# Values estimated by a neural network for possibly hypothetical materials (not simulated directly)

- ordered MgS₀.₂Se₀.₈ (R3m, #160): ML-HSE06+D3 estimated band gap 3.6 eV